monoclinic C8H6N3NaO2 (space group C2/c)
functional: ML-r2SCAN, without spin-orbit coupling, over all directions
me*: 5.8 m0

triclinic Li2Lu2SiGeO8 (space group P1)
functional: ML-DFT-r2SCAN
me*: 0.51 m0

orthorhombic Ca3SnH2 (space group Cmcm)
functional: ML-r2SCAN+rVV10
me*: 0.29 m0

tetragonal H23C12N7O8 (space group I41/a)
functional: ML-r2SCAN+rVV10
me*: 8.5 m0